Surrogate-model predictions for possibly hypothetical materials (not simulated directly).

NiAl (110) contact to MoS2 monolayer by ML-r2SCAN+rVV10 with HSE06 band edges (remark: this method failed a lab check) -> barrier height ΦBn 0.61 eV
monolayer TiS3 on AuIn2(111) by ML-r2SCAN+rVV10 with HSE06 band edges (remark: this method failed a lab check) -> barrier height ΦBn 0.17 eV
Pd (110) contact to PbI2 monolayer by ML-r2SCAN+rVV10 with HSE06 band edges (remark: this method failed a lab check) -> barrier height ΦBn 0.88 eV
Hf (0001) contact to InSe monolayer by ML-r2SCAN+rVV10 with HSE06 band edges (remark: this method failed a lab check) -> barrier height ΦBn 0.98 eV
ZrSiTe contact to ZrS2 monolayer by ML-r2SCAN+rVV10 with HSE06 band edges (remark: this method failed a lab check) -> barrier height ΦBn 0.29 eV
Ni (111) contact to α-In2Se3 monolayer (tetrahedral In down) by ML-r2SCAN+rVV10 with HSE06 band edges (remark: this method failed a lab check) -> barrier height ΦBn 0.25 eV
Al (100) contact to Bi2Se3 monolayer by ML-r2SCAN+rVV10 with HSE06 band edges (remark: this method failed a lab check) -> barrier height ΦBn -0.80 eV
NbC (100) contact to InSe monolayer by ML-r2SCAN+rVV10 with HSE06 band edges (remark: this method failed a lab check) -> barrier height ΦBn -0.02 eV
PdBi2 contact to MoSi2N4 monolayer by ML-r2SCAN+rVV10 with HSE06 band edges (remark: this method failed a lab check) -> barrier height ΦBn 0.16 eV
Y (0001) contact to GeSe monolayer by ML-r2SCAN+rVV10 with HSE06 band edges (remark: this method failed a lab check) -> barrier height ΦBn 1.00 eV
monolayer GeS on Al(110) by ML-r2SCAN+rVV10 with HSE06 band edges (remark: this method failed a lab check) -> barrier height ΦBn 0.88 eV
Sn (101) contact to h-BN monolayer by ML-r2SCAN+rVV10 with HSE06 band edges (remark: this method failed a lab check) -> barrier height ΦBn 2.82 eV